{"compound": "TiN(001) on SrSnO3(001) (orthorhombic perovskite structure)", "method": "ML-r²SCAN+rVV10 with HSE06 band edges", "Schottky barrier Φ_n [eV]": -0.15}
{"compound": "potassium bromide (110) (rock salt type)/lanthanum(001) interface", "method": "ML-r²SCAN+rVV10 with HSE06 band edges", "Schottky barrier Φ_n [eV]": 0.89}